Values estimated by a neural network for materials that may not exist (not first-principles results)

compound & space group & case & theory & remark & result \\
\hline
Co/ZnO (000$\bar{1}$) & - & - & ML-r2SCAN with HSE06 band edges & this method failed a lab check & electron barrier -0.03 eV \\
MgPdTeO$_6$ & #163 & at 300 K & ML-r²SCAN & - & isotopically pure lattice thermal conductivity 16.1 W/(m K) \\
interface of β-Al$_{0.5}$In$_{0.25}$Ga$_{1.25}$O$_3$ with β-(Al$_x$Ga$_{1-x}$)$_2$O$_3$ (x = 0.25), coherently strained to ($\bar{2}$01)-oriented β-AlIn$_{0.25}$Ga$_{0.75}$O$_3$ & - & - & an ML model of a dielectric-dependent hybrid + spin-orbit coupling & this method failed a lab check & hole barrier from the first layer into the second 0.19 eV \\
cubic CdSe (110) deposited on InPO$_4$ (001) & - & - & ML-r2SCAN+rVV10 with HSE06 band edges & - & valence offset (film less substrate) 1.23 eV \\